Machine-learning estimates, not calculations

We ran ML-estimated HSE06 on an interstitial Cu atom paired with a single Cu interstitial at nearest-neighbour distance in monoclinic HfO2 and found that its neutral binding energy is 1.31 eV.
When Si substituting for C immediately neighbouring substitutional Lu on the Si site in 4H-SiC (space group P63mc) is calculated with ML-predicted HSE06 (remark: shallow levels aren't counted), the E(0/-1) − E_VBM is 1.55 eV.